Estimates, from a fitted model

Columns: ML-estimated Debye temperature [K]; ML-estimated indentation hardness [GPa]; ML-estimated volume per atom [Å³/atom]
Ca4Ho2Mn8P4O11: 410, 6.3, 13.96
MoSb0.1Te1.9: 197, 2.58, 25.2
Sn8S3: 193, 0.97, 25.9
LaInB2O6: 456, 6.7, 11.72
In2I3 (indium iodide): 111, 0.490, 39.5
Fe3SnAl: 351, 5.8, 14.53
ZnSiSb2: 280, 5.6, 27.0
Au0.37Pd0.63Si2 (gold palladium silicide): 346, 7.2, 16.26
OSbTe: 195, 1.93, 22.8
LaNa3Ru4Te12 (lanthanum sodium ruthenium telluride): 200, 2.41, 26.4
CeHf2Cr4Sn2Ru2: 305, 7.2, 17.44
Na3Ru2O6 (sodium ruthenium oxide): 405, 5.1, 11.60
Au(PrSi)6: 316, 6.0, 23.6
ErCoBi intermetallic: 220, 3.44, 21.5
SiW5C2: 392, 14.8, 12.42
Hf4MoGa3 intermetallic: 292, 6.7, 18.41